# Neural-network predictions for materials that may not exist (not calculations)

Li4CaN2 [I4_1/amd], neutral N-site vacancy, nitrogen-rich environment by ML-r²SCAN → ΔEf 3.08 eV
Ga2InBiO6 [R3] by an ML model of an optimally tuned hybrid with spin-orbit coupling → estimated electronic band gap 3.99 eV
glassy Ga10Si13Sb5Se72 by ML-HSE06 (remark: a learned potential made the glass) → estimated band gap excluding tail states 2.12 eV
Si8H8NiN6O4 [P21/c] by ML-r2SCAN+rVV10 → formation energy from the elements -1.31 eV per atom
HgZn2S3 [Cc], antisite S on the Hg sublattice by ML-r2SCAN with HSE06 band edges (remark: further charges may be stable) → (0/1-) defect level above the top of the valence band 1.62 eV
Rh2MnMg [Fm-3m], neutral Mn-site vacancy, manganese-rich environment by ML-r²SCAN → ΔEf 2.92 eV
Ra2CrO4 (011) surface [P2_1/c], from the bulk band edges by ML-r2SCAN+U → IP 2.80 eV
BaZn2O(InO4)2 [C2] by ML-r2SCAN+U → modulus of elasticity in shear 23.8 GPa
Tl3Ca/ZrO2 stack by ML-r²SCAN (remark: a learned potential made the glass) → unrelaxed W_sep 1.56 J/m^2
orthorhombic Ag3Sn(100)/orthorhombic CuSbS2(001) interface by ML-r2SCAN+rVV10 (remark: this method failed a lab check) → separation work 0.70 J/m^2
SrCo4Zn6 [P-6m2] by ML-r²SCAN → plasma frequency ωp 3.72 eV
La2Th2Zr8O23 (10-2) surface [P2_1/m] by ML-RPBE → ΔE_H (RPBE) 0.99 eV
Cr(110) on Li2O(111) (antifluorite structure) by ML-r2SCAN+rVV10 with HSE06 band edges → n-type Schottky barrier height 4.99 eV
ZnCN2 (01-12) surface [R-3m], from the bulk band edges by ML-HSE06 → IP 6.22 eV
Sc3CoC4/6H-SiC(000-1) Schottky contact by ML-r2SCAN with HSE06 band edges (remark: this method failed a lab check) → n-type Schottky barrier height 0.81 eV
SnB5O7F3 [Cmc2_1], at a temperature of 300 K by ML-r²SCAN → κL (isotopically pure) 1.58 W/m-K
non-crystalline Si–Ti–O–N (29.9 at.% Si, 4.5 at.% Ti, 59.8 at.% O and 5.9 at.% N) by ML-r²SCAN (remark: a learned potential made the glass) → estimated band gap including tail states 2.62 eV
glassy Si16Te32Se8S44 by ML-r2SCAN+rVV10 (remark: a learned potential made the glass) → formation energy per atom (E_form) -0.28 eV per atom
amorphous In41Zn27Ga22Sn10 oxide by ML-r2SCAN+rVV10 (remark: a learned potential made the glass) → density 6.25 g/cm3
TaP2CCl12 [I4/m] by ML-r2SCAN+rVV10 → effective mass (holes) 11.3 mₑ
interface of KNbO3 with PbSnO3 on a (001) PbZr0.25Hf0.75O3 substrate by an ML model of a dielectric-dependent hybrid with spin–orbit coupling (remark: this method failed a lab check) → valence-band edge of KNbO3 above that of PbSnO3 -0.11 eV
La2Pt4InSi3 [Amm2] by ML-r²SCAN → estimated electronic band gap 0.00 eV
ML WSSe (S side down) contacted by VTe2 by ML-r2SCAN+rVV10 → unrelaxed work of adhesion 0.29 J/m^2
interface of In0.375Ga0.625As0.5625P0.4375 with In0.1875Al0.8125As0.4375P0.5625 on a (001) InP substrate by ML-HSE06 with spin–orbit coupling (remark: this method failed a lab check) → valence-band edge of In0.375Ga0.625As0.5625P0.4375 above that of In0.1875Al0.8125As0.4375P0.5625 0.40 eV